Learned estimates of DFT results for real and hypothetical materials:

At the ML-r2SCAN+rVV10 level, a film of I4/mcm TlInSe2(110) on Fm-3m Cu(100), fit 2 (remark: this method failed a lab check) shows a work of separation of 0.98 J/m^2.
At the ML-r2SCAN+rVV10 level, Fm-3m PbTe(100) on I41/amd NbBO4(100) (remark: this method failed a lab check) shows a work of separation of 0.43 J/m^2.
At the ML-r2SCAN+rVV10 level, a film of Fm-3m Pt(100) on R-3c Ti2O3(01-12) (remark: this method failed a lab check) shows a work of separation of 2.96 J/m^2.
According to ML-r2SCAN+rVV10, a film of Fdd2 Au2O3(010) on Pm-3m TlBr(110), fit 2 (remark: this method failed a lab check) has a work of separation of 1.31 J/m^2.